| Formula | Symmetry | System | Method | Remark | Result |
|---|---|---|---|---|---|
| SrCu4P2 | P42/mnm | (001) surface | ML-r²SCAN | - | surface energy 1.05 J/m2 |
| Nd5Tl2Te2 | Cmce | - | ML-HSE | 4f levels left out | predicted band gap 0.00 eV |
| Mg2Cu3Ga2(0001) slab | R3m, no. 160 | - | an ML model of the study of adsorption in HSE06+D4 (starting from r2SCAN's structures) | - | adsorption energy of H by HSE06+D4 -0.21 eV |
| Lu2ZnSe4 | P-3m1, no. 164 | neutral selenium vacancy, in the selenium-rich limit | ML-r2SCAN+rVV10 | - | defect formation energy 3.79 eV |